Wherever a method is named below, the value is a machine-learned estimate of what it would give, not a calculation or measurement. Some random noise has been added.

For a system consisting of Bi on Si's site next to interstitial C in zinc-blende SiGe (F-43m, an ordered alloy), the ML-predicted DFT-HSE06 E<sub>b</sub> for neutral defects (energy released on pairing) is 1.2 eV.
The ML-predicted DFT-HSE06 number for the pair binding energy for neutral pair from neutral constituents (positive means attraction) of a pair made of a Sc interstitial and La substituting for Si in zinc blende SiGe (chemically ordered alloy) is 2.28 eV.
Within ML-predicted DFT-HSE06, the total binding energy for the vacancy-dopant cluster PMgV in diamond cubic Si (Fd-3m) (remark: all defects neutral) comes to 4.4 eV.
Turning to interstitial Au attached to the vacancy-centred PV cluster in diamond cubic silicon (remark: all defects neutral), the ML-predicted DFT-HSE06 stepwise interstitial binding energy amounts to 5.38 eV.
Going by ML-predicted DFT-HSE06, the E_b (isolated defects minus complex) for neutral pair from neutral constituents for the (Ag_Si–Pd_i) defect complex in zinc-blende SiGe (ordered mixed crystal) should be 1.24 eV.
Next is the lithium–indium complex (Liᵢ–In_Ge) in diamond-cubic Ge, where ML-predicted DFT-HSE06 puts the pair binding energy for neutral defects (positive means attraction) at 0.99 eV.
The ML-predicted DFT-HSE06 number for the pairing energy for neutral defects (energy released on pairing) of a complex of interstitial scandium and interstitial cobalt in zincblende SiGe (an ordered alloy) is 1.62 eV.
Within the ML-predicted DFT-HSE06 approximation, the trapping energy (energy released when the neutral cluster binds one more neutral interstitial) for an interstitial O atom added to the Te3V complex in Ge takes the value 0.9 eV.
When Ni at an interstitial site attached to a single C3V defect in diamond-cubic Ge (#227) is treated with ML-predicted DFT-HSE06, the interstitial binding energy (relative to the existing neutral cluster and a distant neutral interstitial, positive if bound) is 2.4 eV.
The entry for the Fe–Au complex (Fe_Si–Auᵢ) in zinc-blende Si₀.₅Ge₀.₅ (#216, long-range-ordered alloy) records the ML-predicted DFT-HSE06 pair binding energy (positive means attraction) for neutral pair from neutral constituents as 2.2 eV.
Density functional theory with ML-predicted DFT-HSE06 puts the binding energy (positive if they attract) (between neutral defects) for zirconium on a lattice site adjacent to scandium at an interstitial site in diamond cubic Si (Fd3̄m, cubic) at 1.1 eV.
Using ML-predicted DFT-HSE06, we find that the pair binding energy for neutral defects (positive means attraction) for the Al-Ti pair (Alᵢ–Ti_Si) in silicon (Si) is 1.1 eV.
If you need the pair binding energy (isolated defects minus complex) for neutral pair from neutral constituents for a pair made of substitutional Se on the Si site and substitutional Nb on the Si site (Se_Si–Nb_Si) in zinc-blende Si0.5Ge0.5 (alloy in an ordered configuration), ML-predicted DFT-HSE06 gives 1.2 eV.
